Ca2Pt2InSn3 in Cm was studied in ML-DFT-r2SCAN, where its plasma frequency equals 4.1 eV.
Cs₃Cu₅O₄ in #14 (at T = 300 K) was studied in ML-DFT-r2SCAN, where its isotopically pure lattice thermal conductivity equals 0.5 W/(m K).
Within ML-DFT-r2SCAN, Pt in dilute solid solution in alpha-chromium is found to have a heat of solution from its element of -0.2 eV.
Within ML-DFT-r2SCAN, Hf₃Te₄ in #176 is found to have a shear modulus of 31 GPa.